crystal, symmetry, case, method, work function φ [eV]
RhRu2Ag6Co3La8, P4/mmm, (0 0 1) facet, ML-r2SCAN, 3.46
Sc2Al, Pnma, (210) surface, ML-r2SCAN, 3.74
Ga2IrNiTa2, P-3m1, (10-12) facet, ML-r2SCAN, 4.54
Pt5ZrMn2, P4/mmm, (1 1 3) facet, ML-r2SCAN, 4.72
Al2Mo2VC, P4/mmm, (1 1 3) facet, ML-PBEsol, 4.45
Zn3Au2Y, P6/mmm, (11-20) facet, ML-r2SCAN, 4.18
Cu3Ti, P63/mmc, (20-21) facet, ML-r2SCAN, 4.43
PdCuS4, P-1, (0 1 0) facet, ML-r2SCAN+rVV10, 5.32
CuHf3S, Cmcm, (0 0 1) facet, ML-r2SCAN, 3.60
CuY2Te, Cmcm, (0 1 0) facet, ML-r2SCAN, 3.62
PdSc3Li, Cmcm, (0 1 0) facet, ML-r2SCAN, 3.09
Hf2Si3As, Amm2, (0 1 0) facet, ML-r2SCAN, 4.71
Mo2Zr2C3, R-3m, (0001) facet, ML-r2SCAN, 4.53
Nb2Cr6Ti, P-3m1, (01-13) facet, ML-r2SCAN, 4.21
Y10Zr6Sc2Al3Ni, Immm, (001) surface, ML-r2SCAN, 3.01
NbTi2Sb, P42/mmc, (1 1 3) facet, ML-r2SCAN+D4, 3.81